A neutral Sc vacancy in CaScCr2O6 (Pmn21) (Sc-rich) was studied in ML-r2SCAN, where its defect formation energy equals 10.38 eV.

Within ML-r2SCAN, a neutral La vacancy in La3NbO7 (Cmcm) (La-rich) is found to have a defect formation energy of 12.24 eV.

Within ML-r2SCAN, a neutral sulfur vacancy in Cu₂NiGeS₄ (I-42m, no. 121) (μ_S at the S-rich limit) is found to have a defect formation energy of 2.17 eV.

Within ML-r2SCAN, a neutral nitrogen vacancy in Mg₃MoN₄ (magnesium molybdenum nitride) (I-42m, no. 121) (μ_N at the N-rich limit) is found to have a defect formation energy of 3.67 eV.

Within ML-r2SCAN, a neutral phosphorus vacancy in Nd₃P (neodymium phosphide) (Cmcm, no. 63) (μ_P at the P-rich limit) is found to have a defect formation energy of 4.17 eV.

A neutral aluminum vacancy in Ti₂AlSi (titanium aluminum silicide) (P6₃/mmc, no. 194) (μ_Al at the Al-rich limit) was studied in ML-r2SCAN, where its defect formation energy equals 2.64 eV.

Within ML-r2SCAN, a neutral nitrogen vacancy in AuAlN₂ (gold aluminum nitride) (Pna2₁, no. 33) (μ_N at the N-rich limit) is found to have a defect formation energy of 1.10 eV.

A neutral carbon vacancy in PdC₃ (palladium carbide) (P6₃/mmc, no. 194) (μ_C at the C-rich limit) was studied in ML-r2SCAN, where its defect formation energy equals 0.51 eV.

Within ML-r2SCAN, a neutral sulfur vacancy in CoZr₄S₈ (cobalt zirconium sulfide) (C2/m, no. 12) (μ_S at the S-rich limit) is found to have a defect formation energy of 3.49 eV.

Within ML-r2SCAN, a neutral indium vacancy in Rh₆CdIn₅ intermetallic (Cmmm, no. 65) (μ_In at the In-rich limit) is found to have a defect formation energy of 2.34 eV.

A neutral Bi vacancy in LiV3Bi4 (Pm-3m) (Bi-rich) was studied in ML-r2SCAN, where its defect formation energy equals 1.46 eV.

A neutral carbon vacancy in Y₅Ta₆SiPC₉ (R-3m, no. 166) (μ_C at the C-rich limit) was studied in ML-r2SCAN, where its defect formation energy equals 0.64 eV.

A neutral nitrogen vacancy in Rb₂B₃ON₃ (P321, no. 150) (μ_N at the N-rich limit) was studied in ML-r2SCAN, where its defect formation energy equals 7.26 eV.

Within ML-r2SCAN+U, a neutral potassium vacancy in KMnP₃O₉ (P-6c2, no. 188) (μ_K at the K-rich limit) is found to have a defect formation energy of 5.04 eV.

A neutral aluminum vacancy in DyAlB₄ (dysprosium aluminum boride) (P6/mmm, no. 191) (μ_Al at the Al-rich limit) was studied in ML-r2SCAN, where its defect formation energy equals 0.51 eV.

Within ML-r2SCAN, a neutral platinum vacancy in Sr₇Ga₂Ge₁₅Pt₇ (Pnnm, no. 58) (μ_Pt at the Pt-rich limit) is found to have a defect formation energy of 2.30 eV.